{"compound": "Zr₃V electrode on a-HfSiO₄, with 7 interfacial O atoms per nm²", "method": "ML-DFT-r2SCAN", "remark": "a learned potential made the glass", "unrelaxed work of separation [J/m²]": 2.11}
{"compound": "iron nickel aluminum carbide (Fe₆NiAlC)", "space_group": "No. 87", "method": "ML-DFT-r2SCAN", "formation energy [eV per atom]": -0.02}